ML-r2SCAN with HSE06 band edges predicts that S vacancy in FeBiS in P21/c (remark: further charges may be stable) has a (+1/0) charge transition level above the VBM of 0.48 eV.

ML-r2SCAN with HSE06 band edges predicts that Mn on Y's site in YAsO4 in Cmcm (remark: further charges may be stable) has a (+1/0) charge transition level above the VBM of 1.46 eV.

ML-r2SCAN with HSE06 band edges predicts that the Ga_{i} defect in AgGaCr4S8 in No. 216 (remark: further charges may be stable) has a (+1/0) charge transition level above the VBM of 1.68 eV.

ML-r2SCAN with HSE06 band edges predicts that C on N's site in Ca5Si2N6 in C2/m (remark: further charges may be stable) has a (+1/0) charge transition level above the VBM of 0.19 eV.

ML-r2SCAN+rVV10 with HSE06 band edges gives the S_{Th} defect in Mg4ThS6 in No. 63 (remark: further charges may be stable) a (+1/0) charge transition level above the VBM of 0.64 eV.

ML-r2SCAN with HSE06 band edges predicts that the O_{i} defect in Ca3WO6 in No. 148 (remark: further charges may be stable) has a (+1/0) charge transition level above the VBM of 1.46 eV.

ML-DFT-HSE06 gives Zn on Te's site in Zn2TeS in I4/mmm (remark: further charges may be stable) a (+1/0) charge transition level above the VBM of 0.94 eV.

ML-DFT-HSE06 predicts that the H_{i} defect in Th3MoN6 in No. 36 (remark: further charges may be stable) has a (+1/0) charge transition level above the VBM of 2.35 eV.

ML-r2SCAN+rVV10 with HSE06 band edges gives the V_{P} defect in NiP10 in No. 2 (remark: further charges may be stable) a (+1/0) charge transition level above the VBM of 0.16 eV.

ML-r2SCAN with HSE06 band edges predicts that Cl on S's site in Mg5SeS4 in I4/mmm (remark: further charges may be stable) has a (+1/0) charge transition level above the VBM of 3.49 eV.

ML-DFT-HSE06 gives the V_{O} defect in Ba2PoO in No. 129 (remark: further charges may be stable) a (+1/0) charge transition level above the VBM of 2.15 eV.

ML-r2SCAN+rVV10 with HSE06 band edges predicts that interstitial H in Cs2Te3 in Cmc21 (remark: further charges may be stable) has a (+1/0) charge transition level above the VBM of 0.73 eV.

ML-DFT-HSE06 predicts that the F_{Te} defect in β-TeO3 (remark: further charges may be stable) has a (+1/0) charge transition level above the VBM of 1.62 eV.

ML-DFT-HSE06 predicts that the H_{i} defect in TiSn3O8 in No. 71 (remark: further charges may be stable) has a (+1/0) charge transition level above the VBM of 3.08 eV.

ML-r2SCAN with HSE06 band edges gives the V_{H} defect in RbSmGaH7 in No. 2 (remark: further charges may be stable; 4f levels left out) a (+1/0) charge transition level above the VBM of 2.74 eV.

ML-r2SCAN+rVV10 with HSE06 band edges gives the S_{Se} defect in HgCdSeS in No. 9 (remark: further charges may be stable) a (+1/0) charge transition level above the VBM of 0.01 eV.

ML-DFT-HSE06 gives the P_{Cd} defect in CdSnP2 in No. 122 (remark: further charges may be stable) a (+1/0) charge transition level above the VBM of 1.05 eV.

ML-DFT-HSE06 gives the N_{Se} defect in BiSbSe3 in No. 62 (remark: further charges may be stable) a (+1/0) charge transition level above the VBM of 0.16 eV.

ML-r2SCAN+rVV10 with HSE06 band edges predicts that the As_{i} defect in As2Te2S in No. 166 (remark: further charges may be stable) has a (+1/0) charge transition level above the VBM of 0.84 eV.

ML-DD-RSH-CAM gives a vanadium dopant on a U site in Ca3U2O9 in No. 167 (remark: further charges may be stable) a (+1/0) charge transition level above the VBM of 2.29 eV.

ML-r2SCAN+rVV10 with HSE06 band edges gives the Ga_{Zn} defect in Zn3Ga2Se6 in No. 146 (remark: further charges may be stable) a (+1/0) charge transition level above the VBM of 2.18 eV.

ML-r2SCAN with HSE06 band edges predicts that the In_{Ca} defect in double perovskite Ca2InSbO6 (remark: further charges may be stable) has a (+1/0) charge transition level above the VBM of 3.95 eV.

ML-DFT-HSE06 predicts that the Sb_{i} defect in RaSr2Sb2 in No. 164 (remark: further charges may be stable) has a (+1/0) charge transition level above the VBM of 0.81 eV.